Estimates from a network trained on simulations for real and hypothetical materials:

Compound  Method  Remark  EWF [eV]
crystalline RuC on amorphous Al2O3  ML-r2SCAN  a learned potential made the glass; this method failed a lab check  4.44
BeNb on amorphous SiO2  ML-r2SCAN  a learned potential made the glass; this method failed a lab check  3.94
HfNi in contact with a-ZrO2, with 7 O/nm² at the interface  ML-r2SCAN  a learned potential made the glass; this method failed a lab check  3.68
Os in contact with a-ZrO2, with 7 O/nm² at the interface  ML-r2SCAN  a learned potential made the glass; this method failed a lab check  5.28
crystalline Ti3VN4 in contact with a-ZrO2, with 4.5 O/nm² at the interface  ML-r2SCAN  a learned potential made the glass; this method failed a lab check  4.80
MoPt in contact with a-HfSiO4, with 2 O/nm² at the interface  ML-r2SCAN  a learned potential made the glass; this method failed a lab check  4.90
MnTa on amorphous SiO2  ML-r2SCAN  a learned potential made the glass; this method failed a lab check  4.10
Os3Y in contact with a-ZrO2  ML-r2SCAN  a learned potential made the glass; this method failed a lab check  3.75